an ML model of a dielectric-dependent hybrid + spin-orbit coupling gives the LaGa₀.₇₅Sc₀.₂₅O₃/potassium tantalate heterojunction, coherently strained to (001)-oriented GdScO₃ (remark: this method failed a lab check) an electron barrier from the first layer into the second of -2.76 eV.

an ML model of a dielectric-dependent hybrid + spin-orbit coupling gives the barium titanate/Ba₀.₅Pb₀.₅HfO₃ heterojunction, coherently strained to (001)-oriented Ba₀.₅Sr₀.₅TiO₃ (remark: this method failed a lab check) an electron barrier from the first layer into the second of 0.93 eV.

an ML model of a dielectric-dependent hybrid + spin-orbit coupling predicts that β-In0.5Ga1.5O3/β-Al1.5In0.5O3 on β-AlGaO3(010) (remark: this method failed a lab check) has an electron barrier from the first layer into the second of 1.38 eV.

an ML model of a dielectric-dependent hybrid + spin-orbit coupling gives LaAl0.5Sc0.5O3/Ba0.5Ca0.5SnO3 on PbTiO3(001) (remark: this method failed a lab check) an electron barrier from the first layer into the second of -2.87 eV.